Cmcm Zr3AlN(001) on I-42d CuPN2(101); ML-r2SCAN+rVV10 with HSE06 band edges (remark: this method failed a lab check); electron injection barrier: 1.7 eV
cubic RuAl(100)/orthorhombic SrSnO<sub>3</sub>(001) contact; ML-r2SCAN+rVV10 with HSE06 band edges (remark: this method failed a lab check); electron injection barrier: 0.4 eV
Pmmn Cu3Al(100) on P212121 BeO2H2(001); ML-r2SCAN+rVV10 with HSE06 band edges (remark: this method failed a lab check); electron injection barrier: 2.4 eV
tetragonal MoO<sub>2</sub>(001)/orthorhombic GeSe(100) contact, coincidence cell 3; ML-r2SCAN+rVV10 with HSE06 band edges (remark: this method failed a lab check); electron injection barrier: 0.7 eV
cubic Ni(100)/cubic CdF<sub>2</sub>(110) contact, coincidence cell 3; ML-r2SCAN+rVV10 with HSE06 band edges (remark: this method failed a lab check); electron injection barrier: 0.5 eV
Fm-3m Al(110) on P42/mnm MgSb2O6(101); ML-r2SCAN+rVV10 with HSE06 band edges (remark: this method failed a lab check); electron injection barrier: -0.2 eV
cubic Cu(110)/trigonal Pr<sub>2</sub>O<sub>2</sub>S(0001) contact; ML-r2SCAN+rVV10 with HSE06 band edges (remark: this method failed a lab check; 4f levels left out); electron injection barrier: 1.3 eV
Pm-3m NiAl(110) on F-43m SiC(110); ML-r2SCAN+rVV10 with HSE06 band edges (remark: this method failed a lab check); electron injection barrier: 0.6 eV
cubic Al(111)/cubic Cu<sub>3</sub>VSe<sub>4</sub>(100) contact; ML-r2SCAN+rVV10 with HSE06 band edges (remark: this method failed a lab check); electron injection barrier: 0.6 eV
Cmcm Hf3AlN(001) on P63/mmc WS2(0001); ML-r2SCAN+rVV10 with HSE06 band edges (remark: this method failed a lab check); electron injection barrier: 0.6 eV
hexagonal AuSn(10-10)/orthorhombic As<sub>2</sub>O<sub>5</sub>(100) contact; ML-r2SCAN+rVV10 with HSE06 band edges (remark: this method failed a lab check); electron injection barrier: 0.1 eV
Cmcm Y3Ge4(001) on F-43m CuBr(111)A; ML-r2SCAN+rVV10 with HSE06 band edges (remark: this method failed a lab check); electron injection barrier: 0.8 eV
cubic ZrW<sub>2</sub>(111)/monoclinic Rb<sub>2</sub>PaF<sub>7</sub>(20-1) contact; ML-r2SCAN+rVV10 with HSE06 band edges (remark: this method failed a lab check); electron injection barrier: 0.6 eV
orthorhombic NbB(010)/tetragonal AgInS<sub>2</sub>(101) contact; ML-r2SCAN+rVV10 with HSE06 band edges (remark: this method failed a lab check); electron injection barrier: 0.2 eV
tetragonal NbP(001)/tetragonal LaSF(001) contact; ML-r2SCAN+rVV10 with HSE06 band edges (remark: this method failed a lab check); electron injection barrier: -0.1 eV
tetragonal Sn(110)/tetragonal SnO(001) contact; ML-r2SCAN+rVV10 with HSE06 band edges (remark: this method failed a lab check); electron injection barrier: -0.1 eV